Rough figures, taken from calculations and perturbed at random

formula; symmetry; system; method; remark; charge transition level (0/-1) below the conduction band minimum [eV]
monoclinic HfO2; P21/c; La-on-Hf substitution and an extra Li atom between lattice sites on neighbouring sites; approximate HSE06; some electrons of La_Hf–Li_i(-1) may be the host's own; 0.28